Output of a DFT surrogate for possibly hypothetical materials (not simulated directly):

At the ML-r2SCAN+rVV10 level, GaS monolayer supported on Cu(111) shows a unrelaxed work of separation of 0.61 J/m². According to ML-r2SCAN+rVV10, GaTe monolayer supported on NiTe2 has a unrelaxed work of separation of 0.25 J/m². At the ML-r2SCAN+rVV10 level, PtS2 monolayer supported on CoSi2(110) shows a unrelaxed work of separation of 1.09 J/m². At the ML-r2SCAN+rVV10 level, α-In2Se3 monolayer (octahedral In down) supported on Ni(100) shows a unrelaxed work of separation of 4.27 J/m². According to ML-r2SCAN+rVV10, ZrNCl monolayer supported on Pb(100) has a unrelaxed work of separation of 0.28 J/m². At the ML-r2SCAN+rVV10 level, GaS monolayer supported on Tl(10-10) shows a unrelaxed work of separation of 0.29 J/m². According to ML-r2SCAN+rVV10, monolayer HfS2 on As(01-12) has a unrelaxed work of separation of 0.34 J/m². At the ML-r2SCAN+rVV10 level, MoSSe monolayer (S side down) supported on Ti2CCl2 shows a unrelaxed work of separation of 0.30 J/m². According to ML-r2SCAN+rVV10, monolayer MoSi2N4 on TiN(110) has a unrelaxed work of separation of 0.76 J/m². At the ML-r2SCAN+rVV10 level, GeSe monolayer supported on PtTe shows a unrelaxed work of separation of 0.39 J/m². According to ML-r2SCAN+rVV10, monolayer InSe on Re(10-10) has a unrelaxed work of separation of 4.04 J/m². According to ML-r2SCAN+rVV10, HfS2 monolayer supported on RhTe2 has a unrelaxed work of separation of 0.26 J/m². At the ML-r2SCAN+rVV10 level, HfSe2 monolayer supported on Ru(10-11) shows a unrelaxed work of separation of 1.45 J/m². At the ML-r2SCAN+rVV10 level, PbI2 monolayer supported on graphite shows a unrelaxed work of separation of 0.21 J/m². At the ML-r2SCAN+rVV10 level, monolayer MoSi2N4 on Cd(0001) shows a unrelaxed work of separation of 0.35 J/m². According to ML-r2SCAN+rVV10, BiOBr monolayer supported on In(101) has a unrelaxed work of separation of 0.31 J/m². At the ML-r2SCAN+rVV10 level, BiOI monolayer supported on CoSi2(110) shows a unrelaxed work of separation of 0.32 J/m². According to ML-r2SCAN+rVV10, PtSe2 monolayer supported on Ag(111) has a unrelaxed work of separation of 0.90 J/m². According to ML-r2SCAN+rVV10, α-In2Se3 monolayer (octahedral In down) supported on HfTe2 has a unrelaxed work of separation of 0.29 J/m². According to ML-r2SCAN+rVV10, monolayer MoSSe (Se side down) on Ni(100) has a unrelaxed work of separation of 1.45 J/m². At the ML-r2SCAN+rVV10 level, monolayer Bi2Te3 on In(101) shows a unrelaxed work of separation of 0.46 J/m². According to ML-r2SCAN+rVV10, BiOCl monolayer supported on ZrSiSe has a unrelaxed work of separation of 0.22 J/m². According to ML-r2SCAN+rVV10, PtS2 monolayer supported on Cu(110) has a unrelaxed work of separation of 1.43 J/m². According to ML-r2SCAN+rVV10, MoSi2N4 monolayer supported on WSi2(110) has a unrelaxed work of separation of 0.39 J/m².